Machine-learning estimates, not calculations

| crystal | functional | remark | work of separation [J/m²] |
|---|---|---|---|
| Nb2Se (001) [C2/m]/tungsten carbide (10-10) [P-6m2] stack | ML-predicted r²SCAN+rVV10 | - | 1.94 |
| holmium (0001) [P6_3/mmc]/tantalum hemicarbide (0001) [P-3m1] stack | ML-predicted r²SCAN+rVV10 | - | 3.57 |
| Ti3B4 (001) [Immm]/strontium cyanamide (11-20) [R-3m] stack | ML-predicted r²SCAN+rVV10 | this method failed a lab check: work of separation | 1.22 |
| zirconium oxysulfide (110) [P2_13]/thorium dioxide (110) [Fm-3m] stack | ML-predicted r²SCAN+rVV10 | - | 1.95 |